Estimated by a model fitted to DFT

{"formula": "P21/m MoTe2(001) on P4/mbm Hf3Si2(110)", "xc": "ML-r2SCAN+rVV10", "separation work [J m-2]": 2.2}
{"formula": "PdSb2 (111) (Pa-3) with a Be (0001) (P63/mmc) overlayer", "xc": "ML-r2SCAN+rVV10", "separation work [J m-2]": 2.4}